Surrogate-model predictions (not first-principles results)

ML-r2SCAN and r2SCAN+rVV10 run on ordered Ba₀.₇₅Sr₀.₂₅O [Cmmm] finished: maximum polar-mode LO frequency ω_LO = 419 cm⁻¹
ML-r2SCAN+rVV10 run on Y₂Si₂O₇ (110)–Na (110) interface (remark: this method failed a lab check) finished: contact angle θ = 8 degrees
ML-DFT (r2SCAN) run on Y₇Co₂Te₂ [Imm2] finished: density = 5.60 g/cm³
ML-r2SCAN+rVV10 run on Mg₂VS₃ [P3̄m1], at a temperature of 300 K finished: median heat-carrier MFP = 20.7 nm
ML-DFT (r2SCAN) run on Ca₅La₁₄IrRu₆ [R3m] finished: cohesion energy calculated with SO coupling = 4.42 eV atom⁻¹
ML-DFT (r2SCAN) run on Nb₄Ga₂CGe [P3̄m1] finished: lowest bare plasma energy over all polarisations = 2.69 eV
ML-r2SCAN+rVV10 with HSE06 band edges run on HfS₂ (hafnium disulfide) [P6₃/mmc], Nb-for-Hf substitution, Δμ at the growth limit of lowest defect ΔH_f (remark: further charges may be stable) finished: E_form at the VBM (q = -1) = 2.41 eV
ML-DFT (r2SCAN) run on Mg₃Cr₂Cu [P4/mmm] finished: reflectivity for light of wavelength 450 nm = 62.7 %